Estimated by a model fitted to DFT

1. hexagonal La2O3 (P-3m1), Ga in place of one O atom paired with substitutional Ge on the La sublattice: ML-HSE06 (remark: shallow levels aren't counted) energy of the -4/-5 transition above the valence band top 4.88 eV
2. zinc-blende ZnS, nearest-neighbor pair of C at a Zn site and Al substituting for Zn: ML-estimated HSE06 binding energy of the neutral pair 1.15 eV
3. diamond-cubic Ge (Fd-3m), Ga_Ge-K_i pair: surrogate HSE06 energy released by the reaction Ga_Ge(-1) + K_i(+1) → Ga_Ge–K_i(0) 0.42 eV
4. hcp Ti, La_Ti with a neighbouring V_Ti: surrogate r2SCAN hopping barrier for long-range diffusion 1.07 eV